Estimated by a model fitted to DFT

formula	method	remark	work of separation [J/m2]
Os(0001)–rock salt-structured MgO(110) interface	ML-predicted r2SCAN+rVV10	this method failed a lab check: a work of adhesion's change between two substrates	2.36
Fm-3m Co(100) on P-62m NaO(10-10)	ML-predicted r2SCAN+rVV10	this method failed a lab check: work of separation	1.83
R-3m MgB9N(0001) on P63/mmc MoS2(0001)	ML-predicted r2SCAN+rVV10	-	0.7
Mo2GaC(0001) on Nb3Ge(110)	ML-predicted r2SCAN+rVV10	-	4.79
VB2(10-12) on cubic C(111)	ML-predicted r2SCAN+rVV10	this method failed a lab check: work of separation	5.35
GaAs(100) on MgBe2N2(0001)	ML-predicted r2SCAN+rVV10	-	0.62
TaN(10-11) (P-62m) on cubic HfO2(111)	ML-predicted r2SCAN+rVV10	this method failed a lab check: work of separation	1.98
NiS(10-11) on NiSi(111)	ML-predicted r2SCAN+rVV10	-	1.94
Ce(111)–scheelite-structured LiYF4(101) interface	ML-predicted r2SCAN+rVV10	this method failed a lab check: a work of adhesion's change between two substrates	0.74
PtAl(111) on Th(111)	ML-predicted r2SCAN+rVV10	-	3.93
Pm-3m CsCl(110) on Pna21 CdP2(100)	ML-predicted r2SCAN+rVV10	-	0.33
PdF4(100) on CdTe(111)A	ML-predicted r2SCAN+rVV10	-	3.06
Ti(10-10) on FeNi(100)	ML-predicted r2SCAN+rVV10	-	4.61
CaTi2O4(010) on Tl(0001)	ML-predicted r2SCAN+rVV10	-	1.15
Fm-3m ZrB12(100) on Fm-3m BaSe(100)	ML-predicted r2SCAN+rVV10	this method failed a lab check: work of separation	0.95
RuAl(110) on WO2(100) (tugarinovite structure)	ML-predicted r2SCAN+rVV10	this method has passed no lab check, and failed one on pairs that react	2.3
Pm-3m Ba3SnO(111) on F-43m GaP(111)B	ML-predicted r2SCAN+rVV10	this method failed a lab check: work of separation	2.16
Cr(110) on tetragonal GeO2(100)	ML-predicted r2SCAN+rVV10	this method failed a lab check: work of separation	3.67
InP(100) on FeF2(101)	ML-predicted r2SCAN+rVV10	-	0.6
NiGe(101) on Pt(111)	ML-predicted r2SCAN+rVV10	-	3.74
SiC2N4(100) on Rb2HgO2(001)	ML-predicted r2SCAN+rVV10	-	0.41
fcc Co(111) on TiRu(100)	ML-predicted r2SCAN+rVV10	-	4.76
TiRe(100) on Nb2Se(001)	ML-predicted r2SCAN+rVV10	-	2.74
Li(111) on Cu(111)	ML-predicted r2SCAN+rVV10	-	1.96
Ge2ON2(100) on GdTaO4(010)	ML-predicted r2SCAN+rVV10	-	1.79
orthorhombic SrZrO3(010) on BaCu2O2(001)	ML-predicted r2SCAN+rVV10	-	2.45
ScS(100) on Pd2Si(11-21)	ML-predicted r2SCAN+rVV10	-	1.68
Mo3Ge(110) on Mo5Ge3(110)	ML-predicted r2SCAN+rVV10	-	4.95
Pm-3m TbHg(100) on Immm Li2PdO2(001)	ML-predicted r2SCAN+rVV10	this method failed a lab check: work of separation	2.56
Zr2InN(0001) on Na2O(111)	ML-predicted r2SCAN+rVV10	this method failed a lab check: work of separation	0.58
HfB2(10-11) on Hf2Ge(101)	ML-predicted r2SCAN+rVV10	-	3.57
Fm-3m Al(100) on P-3m1 Sb2Te(0001)	ML-predicted r2SCAN+rVV10	-	0.73